# Neural-network predictions for materials that may not exist (not calculations)

PbFCl-type CaHBr(001)/hexagonal Ti2AlC(0001) interface
functional: ML-r²SCAN+rVV10
remark: this method failed a lab check
work of separation W_sep: 1.15 J m⁻²

(1 0 0) PdZnO3 surface in P4_12_12
functional: an ML model of the study of adsorption in HSE06 (starting from r²SCAN's structures)
ΔE_ads(CO) at the HSE06 level: -1.34 eV

Rh11Bi3InY4 in P4/mmm
functional: ML-HSE06
predicted bandgap: 0.00 eV

Sn2Sc2O7 in C2/m
functional: ML-PBE0
remark: without LO-TO splitting
highest-frequency Γ mode without LO–TO splitting: 870 cm^-1

crystalline Ti3ZrN4 electrode on amorphous HfO2, with 4.5 interfacial O atoms per nm²
functional: ML-r2SCAN
remark: a learned potential made the glass
work of separation W_sep without relaxation: 4.59 J m⁻²

Ga(010) on top of Mo-ended Mo3Si(001)
functional: ML-r²SCAN+rVV10
remark: this method failed a lab check
work of separation W_sep: 2.94 J m⁻²

AlNa11H5N3 in P4_2/m
functional: ML-r²SCAN+rVV10
predicted bandgap: 1.36 eV

ZrTi2O6 in P-31m, Ga dopant on a Ti site
functional: an ML model of the study of a defect (r²SCAN, against HSE06's band edges, with one trapped carrier's self-interaction removed)
remark: further charges may be stable
defect formation energy at mid-gap under the most favorable growth conditions: 0.39 eV

NaCr2S4 in P2/m, (111) surface
functional: an ML model of the study of adsorption in HSE06 (starting from r²SCAN's structures)
H adsorption energy (HSE06): -0.57 eV

lithium orthothiostannate in P-42_1c
functional: ML-r2SCAN
low-frequency dielectric constant: 8.5

CdZrN2 in Pna21, (010) surface, from the bulk band edges
functional: ML-r2SCAN
ionization energy: 4.73 eV

Al12Co28W13Zr47 glass
functional: ML-r2SCAN
remark: a learned potential made the glass
energy of formation ΔE_f: -0.05 eV atom⁻¹